Estimates, from a fitted model

Properties of Rb0.8Cs0.2I
ML-estimated static dielectric constant: 5.8